Estimates, from a fitted model

Columns: ML-estimated thermal conductivity [W/(cm K)]; ML-estimated modulus of elasticity [GPa]; ML-estimated average atomic volume [Å³/atom]; ML-estimated Debye temperature θ_D [K]
ScPdAs: 0.0415 145 17.1 324
Mn₀.₂₅Pb₀.₇₅Se: 0.0079 54 27 168
Zn₀.₂₆Mg₀.₇₄Se: 0.0492 51 25 262
FeSi2HO6: 0.058 121 10.9 560
Nb₅Se₂: 0.091 191 17.8 345
Cd₃As₁.₄₃P₀.₅₇: 0.0154 56 25 193
Nb₂Co₉Sn₆S₁₂: 0.0194 136 16.7 355
KAgS: 0.0107 41.0 24 224
Rb₃SiTe₃: 0.0064 19.2 40 133
SrFPbAsS3: 0.0070 45.8 23 212
SrCdC: 0.0409 89 22 279
Nb₂PdS₆: 0.130 63 19.0 269
Sr3I2F4: 0.0190 47.4 22 226
Gd2.96Pb0.04Fe5O12: 0.0438 181 12.1 492
Hf2MgCdTe2Se4: 0.0108 54 27 192
Ca1.004Mg0.0491Ni0.9329Fe0.011Mn0.003C2O6: 0.0499 123 10.4 555
SnNb2S6: 0.0211 64 21 262
K₂Ag₇Sb₅S₁₂: 0.00362 32.1 24 179
Al₅Bi₃O₁₂: 0.054 180 12.0 465
hexagonal Lu₃ZnAlO₇ (P6₃): 0.0274 193 12.2 415
Sr₅.₉₅Ba₀.₀₅Ru₂ON₆: 0.0217 98 17.9 312
YbBe2P2: 0.080 149 15.7 447
ZnSi₁.₉Ge₀.₁O₅: 0.0369 132 12.3 543
Er2Mg8TaP7O25: 0.0274 138 12.0 536